Crystal & Space group & Functional & Result \\
\hline
F-43m ZnS (110)/I-42d CuInTe2 (110) heterojunction & - & ML-r2SCAN+rVV10 with HSE06 band edges & valence offset (film less substrate) -1.5 eV \\
CuZnTaTe4 & I222 & ML-r2SCAN+rVV10 & formation energy -0.3 eV per atom \\